stack with a mixed oxide of cesium (75%) and boron (25%) between amorphous SiO2 and amorphous HfO2 by ML-r2SCAN (remark: a learned potential made the glass; this method failed a lab check; the HfO2 is largely crystalline) → ΔVth -1.953 V
stack with a mixed oxide of germanium (75%) and niobium (25%) between amorphous SiO2 and amorphous HfO2 by ML-r2SCAN (remark: a learned potential made the glass; this method failed a lab check; the HfO2 is largely crystalline) → ΔVth -0.105 V
stack with a mixed oxide of promethium (75%) and technetium (25%) between amorphous SiO2 and amorphous HfO2 by ML-r2SCAN (remark: a learned potential made the glass; this method failed a lab check; the HfO2 is largely crystalline) → ΔVth -0.453 V
amorphous SiO2/HfO2 with an oxide layer of 50% Ge and 50% Yb by ML-r2SCAN (remark: a learned potential made the glass; this method failed a lab check; the HfO2 is largely crystalline) → ΔVth -0.124 V
stack with a mixed oxide of lanthanum (50%) and europium (50%) between amorphous SiO2 and amorphous HfO2 by ML-r2SCAN (remark: a learned potential made the glass; this method failed a lab check; the HfO2 is largely crystalline) → ΔVth -0.540 V
a-SiO2/GdO_x/a-HfO2 by ML-r2SCAN (remark: a learned potential made the glass; this method failed a lab check; the HfO2 is largely crystalline) → ΔVth -0.446 V
stack with a mixed oxide of bismuth (75%) and lanthanum (25%) between amorphous SiO2 and amorphous HfO2 by ML-r2SCAN (remark: a learned potential made the glass; this method failed a lab check; the HfO2 is largely crystalline) → ΔVth -0.712 V
amorphous SiO2/HfO2 with an oxide layer of 75% Mg and 25% Te by ML-r2SCAN (remark: a learned potential made the glass; this method failed a lab check; the HfO2 is largely crystalline) → ΔVth -0.400 V